Predictions of a model fitted to DFT for real and hypothetical materials.

[ML-r2SCAN+rVV10] Y3InSe6 (Cmc21, #36): isotope-pure κph at room temperature, averaged over directions (BTE, r2SCAN) = 1.97 W m-1 K-1